Predictions of a model fitted to DFT for real and hypothetical materials (not simulated directly).

At the ML-B3LYP level, CoNaF6 [P-1, #2] shows a magnetisation μ_0M of 0.028 T.

According to ML-r2SCAN, PbSr3I4F4 [P4mm, #99] has a density-of-states mass m_d* for holes of 4.1 m_0.